Surrogate-model predictions

rhombohedral perovskite LaAlO3, substitutional C on the Al site adjacent to an O vacancy defect by ML-predicted HSE06 hybrid DFT (remark: shallow levels aren't counted) → (+4/+3) charge transition level above the VBM 0.15 eV